Machine-learning estimates, not calculations

uranyl fluoride (0001) covered by rhombohedral gallium oxide (0001); ML-predicted r2SCAN+rVV10; separation work: 0.38 J/m^2
BaAu2P4 (001) covered by zinc orthostannate (100) [spinel (110)]; ML-predicted r2SCAN+rVV10; separation work: 1.5 J/m^2